All results below come from a machine-learned surrogate that estimates what the named method would give; none is a calculation or measurement. Some random noise has been added.

Based on estimated HSE06, the E_bind (neutral pair from neutral constituents, positive = bound) for the complex formed by platinum on a lattice site and barium on a lattice site (Pt_{Si}–Ba_{Si}) in Si is estimated at 1.7 eV.
With the estimated r2SCAN+rVV10 functional, the film-substrate work of separation (including relaxation, with the impurity remaining on the surface where it is more stable) for the In (101)/MgF2 (110) interface with 6.1 Mg atoms per square nanometre (remark: this method failed a lab check: a work of adhesion's change between two substrates) works out to 0.8 J/m².
Based on estimated r2SCAN+rVV10, the relaxed adhesion energy (work per area to split the interface, minimized over which surface keeps the impurity) for the Pt (001)/RuO2 (100) junction incorporating 8.4 H atoms per square nanometre (remark: this method has passed no lab check, and failed one on pairs that react) is estimated at 1.3 J/m².
For the E_bind (neutral defects, positive if bound) for a Zr–Li defect pair (Zr_{Ge}–Li_{i}) in zinc blende Si0.5Ge0.5 (F-43m, no. 216, ordered arrangement of the alloy atoms), the estimated HSE06 value is 0.71 eV.
With exchange and correlation described by estimated r2SCAN, the segregation energy per dopant atom for an interface between NbIr and Si (001) containing one N atom in place of a host Si atom (remark: an idealized interface) is -3.6 eV.
Turning to the ZrGe/Ge (110) interface with an interstitial O atom (remark: an idealized interface), the estimated r2SCAN best-site segregation energy (interface minus semiconductor interior) amounts to about -1.74 eV.
Property: trap binding energy (last interstitial only, all species neutral, positive if trapped); system: the defect in silicon-I made by adding the Na_i defect to the Ga4V complex; estimated HSE06 value: about 1.9 eV.
